A fitted model's guesses.

Q: What does ML-r2SCAN with HSE06 band edges give for the S_{O} defect in kotoite (trimagnesium diborate) (remark: further charges may be stable)?
A: The charge-state transition level (0/-1) referenced to the VBM is 6.20 eV.

Task: estimate the ML-r2SCAN+rVV10 with HSE06 band edges result for the H_{i} defect in Cd1 Se2 Zn1 (P-4m2) (in the growth limit that most favours this defect) (remark: further charges may be stable).
Answer: formation energy with the Fermi level at midgap 1.66 eV

Q: What does ML-r2SCAN+rVV10 with HSE06 band edges give for a P63/mmc Pr(0001)/F-43m BN(110) stack (remark: this method failed a lab check; 4f levels left out)?
A: The electron Schottky barrier is 2.74 eV.

Q: What does ML-r2SCAN and r2SCAN+rVV10 give for Ag1 Al1 Se4 Zr1 (P21)?
A: The static relative permittivity is 14.4.

Q: What does ML-DFT (r2SCAN) give for the Nb1 Si1 Ta1 (133) surface (Fddd)?
A: The surface energy σ is 2.66 J/m2.

Task: estimate the ML-r2SCAN+rVV10 result for KGa6MoAu3 (Ibam).
Answer: G 27.4 GPa

Q: What does ML-r2SCAN+rVV10 give for As4 Fr1 K2 Mg1 Rb1 Sc2 (C2/m)?
A: The compression modulus is 23.3 GPa.

Q: What does an ML model of a dielectric-dependent hybrid + spin-orbit coupling give for the BaSnO3/BiScO3 interface on a (001) AgNbO3 substrate (remark: this method failed a lab check)?
A: The valence band offset of BaSnO3 with respect to BiScO3 is -1.62 eV.

Task: estimate the ML-DFT (r2SCAN) result for amorphous B65Hf23La12 (remark: a learned potential made the glass).
Answer: ρ 8.29 g/cm³

Task: estimate the ML-DFT (r2SCAN) result for the Bi1 S1 Y1 (151) surface (Cmcm).
Answer: surface energy σ 0.53 J/m2

Q: What does ML-r2SCAN+rVV10 give for the Cr4 In1 Ni1 S8 (211) surface (F-43m)?
A: The surface energy σ is 1.04 J/m2.

Task: estimate the ML-r2SCAN on a learned potential's paths result for B vacancy diffusion in B3 Hf2 (R-3m) (path: the easiest).
Answer: diffusion barrier 1.68 eV

Q: What does ML-r2SCAN with HSE06's shift give for melt-quenched amorphous Ge–As–Te–Se (14 at.% Ge, 46 at.% As, 11 at.% Te and 29 at.% Se) (remark: a learned potential made the glass; this method failed a lab check)?
A: The estimated Tauc gap energy ET is 1.04 eV.

Task: estimate the ML-r2SCAN+rVV10 with HSE06 band edges result for Bi(01-12)/ML Sb2Te3 (remark: this method failed a lab check).
Answer: electron Schottky barrier -0.15 eV

Q: What does an ML model of a dielectric-dependent hybrid + spin-orbit coupling give for β-Al1.5Ga0.5O3/β-Ga2O3 on β-Ga2O3(001) (remark: this method failed a lab check)?
A: The valence band offset of β-Al1.5Ga0.5O3 with respect to β-Ga2O3 is -0.26 eV.

Q: What does ML-r2SCAN+D3 give for melt-quenched amorphous Ga–Ge–Si–Sb–S (19 at.% Ga, 12 at.% Ge, 28 at.% Si, 13 at.% Sb and 28 at.% S) (remark: a learned potential made the glass)?
A: The energy of formation (E_form) is -0.25 eV/atom.